Estimates, from a fitted model

For each compound: ML-estimated resistivity ρ [μΩ-cm]; ML-estimated atomic volume [Å³]
As₈V₁₁ | 397, 15.0
V0.09Nb0.91C0.876 | 69, 11.4
Re₂Si₂Yb | 93, 16.6
B₂CeMn₂ | 123, 12.9
Fe₂N₂Ru | 105, 9.9
B₂CPt₂Tb | 95, 12.8
CuTa₂ | 34.2, 16.0
GeSiTi | 19.2, 15.0
AgAs₂Tm | 48.4, 19.8
Ni₃Rb₂ [Immm, #71] | 47.3, 29
NiPrSi | 175, 19.6
Ge₂Rh | 60, 15.9
AgMn₂ | 22.8, 15.8
PrAl₁.₅₃Si₀.₄₇ | 66, 22
Cu₃OPb | 55, 14.7
Al₈Ir₂Se | 140, 16.6
CCe₂Ge | 155, 23
CaOs₂P₂ [I4/mmm, #139] | 51, 16.2
Lu₂PbPt₂ | 29.6, 21
LiOs₂Se₆ | 326, 19.8
GaInTb | 54, 23
BRh₆Si₂ | 66, 12.6
B₂Co₂Sb | 38.0, 11.3
PdRh₂Si [Fm3̄m, #225] | 28.7, 13.5
Ga₃RuSr₂ [P6₃/mmc, #194] | 110, 23
La₁₁Pt₄Sn₉ | 178, 29
N₅Pb₃SnY₉ | 64, 21
BaSc | 80, 41
SrAgSn | 42.7, 27
Fe0.02Mn2.98Sn | 267, 15.7
Na₂PbSn | 79, 29
CuNdSb₂Ta₃ | 91, 21